tetragonal yttrium bismuth telluride Y$_5$Bi$_4$Te (I4/m, no. 87) by ML-r²SCAN+rVV10 → plasma frequency 3.20 eV
monoclinic Sc$_3$ZrNi intermetallic (C2/m, no. 12) by ML-r²SCAN → plasma frequency 2.21 eV
tetragonal Sr$_5$AuZn$_4$ intermetallic (P4/mmm, no. 123) by ML-r²SCAN → plasma frequency 4.67 eV
orthorhombic Tb$_2$Pd$_2$Sn intermetallic (Cmmm, no. 65) by ML-r²SCAN → plasma frequency 4.36 eV
orthorhombic scandium zinc silicide Sc$_4$Zn$_3$Si (Pmm2, no. 25) by ML-r²SCAN → plasma frequency 3.18 eV
Sb3As2Te6 (P-3) by ML-r²SCAN+rVV10 → plasma frequency 2.60 eV
SrPt5Si3 (Cmcm) by ML-r²SCAN → plasma frequency 3.24 eV
tetragonal Y$_6$V$_6$Ga$_2$Cu$_3$ intermetallic (P$\bar{4}$m2, no. 115) by ML-r²SCAN → plasma frequency 1.61 eV
cubic MgPdPtIn intermetallic (F$\bar{4}$3m, no. 216) by ML-r²SCAN → plasma frequency 7.65 eV
Cs2NaMgH6 (Fm-3m) by ML-r²SCAN → plasma frequency 2.43 eV
hexagonal ScPd$_3$Ga$_2$ intermetallic (P6$_3$/mmc, no. 194) by ML-r²SCAN → plasma frequency 4.92 eV
rhombohedral Ca$_4$Ho$_3$Al$_5$Cu$_3$Rh$_4$ (R$\bar{3}$, no. 148) by ML-r²SCAN → plasma frequency 2.67 eV
rhombohedral magnesium iridium silicide Mg$_2$IrSi (R3m, no. 160) by ML-r²SCAN → plasma frequency 5.66 eV
triclinic Ti$_3$Si$_3$MoRh$_{11}$ (P$\bar{1}$, no. 2) by ML-r²SCAN → plasma frequency 2.19 eV
tetragonal LaPdAl$_6$ intermetallic (P4/mmm, no. 123) by ML-r²SCAN → plasma frequency 4.19 eV
Pd6InBi11 (Cm) by ML-r²SCAN → plasma frequency 3.55 eV
trigonal Ba$_4$Sr$_3$Ca intermetallic (P$\bar{3}$, no. 147) by ML-r²SCAN → plasma frequency 1.29 eV
orthorhombic BaTbCd$_2$Au$_2$ intermetallic (Pmc2$_1$, no. 26) by ML-r²SCAN → plasma frequency 3.09 eV
orthorhombic RuPt$_3$ intermetallic (Cmmm, no. 65) by ML-r²SCAN → plasma frequency 7.20 eV
monoclinic Fe$_6$RhIr intermetallic (C2/m, no. 12) by ML-r²SCAN → plasma frequency 4.92 eV
tetragonal lanthanum cobalt germanide LaCo$_2$Ge$_2$ (I4/mmm, no. 139) by ML-r²SCAN → plasma frequency 3.25 eV
orthorhombic Y$_3$La$_2$Pd intermetallic (Immm, no. 71) by ML-r²SCAN → plasma frequency 2.68 eV
rhombohedral MgHf$_2$Al$_9$ intermetallic (R$\bar{3}$m, no. 166) by ML-r²SCAN → plasma frequency 3.95 eV
tetragonal cobalt ruthenium aluminum telluride Co$_2$RuAl$_2$Te (P4/nmm, no. 129) by ML-r²SCAN → plasma frequency 3.14 eV